Estimates, from a fitted model

Columns: ML-estimated formation enthalpy [eV/atom]; ML-estimated bulk modulus K [GPa]; ML-estimated rigidity [GPa]; ML-estimated melting point [K]; ML-estimated Debye temperature [K]
TmAlS3: -1.83 66 33 1427 300
NaGaH2CO5: -1.71 49 27 890 440
As0.21Au0.79: 0.09 110 21 871 150
Yb5In24: -0.31 46 17 771 160
INa3S: -1.33 23 13 1109 240
As2Nb9: -0.33 190 80 2069 360
Ir0.95Fe0.05O2: -0.89 300 90 1774 420
Pb3S5: -0.35 38 19 981 180
Br6Sn2: -0.82 11 5.6 376 110
Na2O3Ti: -2.68 65 34 1273 470
Ag7SbSe6: -0.17 43 12 931 150
CeBr2O: -2.68 33 16 1165 190
MgO4Yb2: -3.51 140 69 2474 440
In4O5 (space group Cmcm): -1.75 150 48 1587 360
Ga2Pd: -0.51 110 26 976 250
Br2Cl2O7Sr: -0.69 24 11 511 210
SrZrSeS2: -2.02 64 32 1634 280
Co3Y5: -0.17 55 20 1096 230
H2Mn: -0.12 73 45 1032 530
H2K2O5W: -1.92 26 12 787 240
BaN: -0.64 32 17 1139 190
Co2TiRh: -0.39 210 80 1611 420
KO3PrZn (space group C2/m): -2.57 90 40 1567 360
GdSn: -0.84 61 36 1763 230
HN3: 0.43 9 6.0 304 270
LiMn1.8Ti0.2O4: -2.19 130 50 1548 510
Dy4Sb2Se: -1.34 72 37 2082 220
LiBBr4: -1.03 10 5.1 391 140
Zr2N: -1.41 160 80 2592 420
LuPt2: -1.01 200 79 2445 250
Na3Mn2H3F10: -2.59 41 18 703 360
F6PRb: -3.00 13 7.1 461 200